crystal  symmetry  theory  remark  result
orthorhombic C2H6N4O4PRb  Fdd2  ML-r2SCAN+rVV10  without LO-TO splitting  highest zone-center phonon 3601 cm-1
amorphous P44As56  -  ML-r2SCAN+rVV10  a learned potential made the glass  density 3.92 g/cm³
Nb7Cr16MoC16  Pm  ML-r²SCAN  -  mean linear thermal expansion at 300 K 5.9 ppm/K
interface between Au(001) and fluorite-type SrF2(110)  -  ML-r2SCAN+rVV10 with HSE06 band edges  -  electron barrier 5.01 eV